Estimated by a model fitted to DFT

According to ML-DFT-HSE06, the F–B complex ($\mathrm{F_{O}}$–$\mathrm{B_{Hf}}$) in monoclinic HfO$_{2}$ has a binding energy of the complex (($\mathrm{B_{Hf}}$–$\mathrm{F_{O}}$)′ from $\mathrm{B_{Hf}}$′′ + $\mathrm{F_{O}}^{•}$, isolated defects minus complex) of 1.1 eV.

At the ML-estimated DFT-HSE06 level, the Co–Ni complex ($\mathrm{Co_{i}}$–$\mathrm{Ni_{Si}}$) in zircon-type HfSiO$_{4}$ (remark: shallow levels aren't counted) shows a (2+/1+) CTL above the VBM of 1.2 eV.

According to ML-estimated DFT-HSE06, Mo on Si's site next to a vacancy of O in Si2N2O (space group Cmc21) has a binding energy of the complex (Fermi level at the conduction band minimum, isolated defects minus complex) of 1.19 eV.

According to ML-DFT-HSE06, the Sn–Li complex ($\mathrm{Sn_{Ga}}$–$\mathrm{Li_{Ga}}$) in wurtzite GaN (space group P6$_{3}$mc, #186) (remark: shallow levels aren't counted) has a donor ionization energy (1+/0) of 2.98 eV.

At the ML-DFT-HSE06 level, the Be–Ta complex ($\mathrm{Be_{i}}$–$\mathrm{Ta_{B}}$) in h-BN (remark: shallow levels aren't counted) shows a (2+/1+) CTL above the VBM of 2.26 eV.

According to ML-estimated DFT-HSE06, the Ga–F complex ($\mathrm{Ga_{i}}$–$\mathrm{F_{O}}$) in β-Ga$_{2}$O$_{3}$ (remark: shallow levels aren't counted) has a (4+/2+) CTL above the VBM of 3.04 eV.

At the surrogate DFT-HSE06 level, the H–Be complex ($\mathrm{H_{i}}$–$\mathrm{Be_{Si}}$) in alpha-quartz SiO$_{2}$ (space group P3$_{2}$21, #154) (remark: shallow levels aren't counted) shows a (1+/0) CTL above the VBM of 0.83 eV.

According to ML-estimated DFT-HSE06, the Na–La complex ($\mathrm{Na_{i}}$–$\mathrm{La_{Si}}$) in diamond cubic Si (remark: shallow levels aren't counted) has a donor ionization energy (1+/0) of 0.77 eV.

According to ML-estimated DFT-r2SCAN, Cu migration by the vacancy mechanism in SnO2 (space group P42/mnm) (rutile, on Sn's site, paired with a vacancy of Sn, charge -6) has a migration barrier of 1.85 eV.

According to surrogate DFT-r2SCAN, Re migration by the interstitial mechanism in In2O3 (space group Ia-3) (bixbyite, charge +3) has a migration barrier of 1.76 eV.

At the surrogate DFT-HSE06 level, the vacancy–As complex ($\mathrm{Vac_{Y}}$–$\mathrm{As_{Y}}$) in cubic Y$_{2}$O$_{3}$ (remark: shallow levels aren't counted) shows a (3-/5-) CTL above the VBM of 5.07 eV.

At the surrogate DFT-r2SCAN level, N migration by the vacancy mechanism in Co (space group P63/mmc) (hcp, on Co's site, paired with a vacancy of Co) shows a migration barrier of 0.91 eV.